Machine-learning estimates for real and hypothetical materials.

crystal  space group  system  functional  remark  result
In<sub>3</sub>Pd<sub>2</sub>Rh  P4/mmm  -  ML-r2SCAN  -  formation energy -0.54 eV/atom
Au<sub>2</sub>Sc<sub>6</sub>As(10-4)  P2<sub>1</sub>/c  -  ML-r2SCAN  -  surface energy γ 1.35 J/m²
Sc<sub>0.51</sub>P<sub>0.3</sub>La<sub>0.11</sub>Hf<sub>0.08</sub>O<sub>x</sub> glass  -  -  ML-r2SCAN+rVV10  a learned potential made the glass  formation energy relative to the pure elements -3.41 eV/atom
Np(BH4)3  Fm-3c  -  ML-r2SCAN  -  predicted bandgap 1.59 eV
In–Se–S glass (3 at.% In, 72 at.% Se and 25 at.% S)  -  -  ML-r2SCAN+rVV10  a learned potential made the glass  gravimetric density 3.77 g/cm^3
TlMgB5O10  P21/c  Si on B's site  ML-DD-RSH-CAM  further charges may be stable  (+/0) charge transition level above the VBM 4.56 eV
Co<sub>4</sub>AlScLa<sub>2</sub>O<sub>10</sub>  P2<sub>1</sub>  -  ML-r2SCAN+U  without LO-TO splitting  top zone-centre optical mode 766 cm⁻¹
Ta<sub>4</sub>PbRa<sub>3</sub>O<sub>14</sub>  P-1  -  ML-r2SCAN  -  hole effective mass m<sub>p</sub>* 3.6 mₑ
PbNa<sub>2</sub>KF<sub>8</sub>  Pmn2<sub>1</sub>  T/K = 300  ML-r2SCAN  -  isotope-pure lattice thermal conductivity (LTC) 0.80 W/m·K
Ni<sub>5</sub>Zr<sub>6</sub>(110)  Immm  -  ML-r2SCAN+rVV10  -  surface energy γ 1.98 J/m²
KSbO<sub>3</sub>/KTaO<sub>3</sub> interface, pseudomorphic on CaHf<sub>0.75</sub>Ti<sub>0.25</sub>O<sub>3</sub>(001)  -  -  an ML model of a dielectric-dependent hybrid+SOC  this method failed a lab check  ΔE<sub>c</sub> (KTaO<sub>3</sub> relative to KSbO<sub>3</sub>) 2.46 eV
Ba<sub>3</sub>As<sub>4</sub>  Fdd2  -  ML-HSE06  -  predicted bandgap 1.01 eV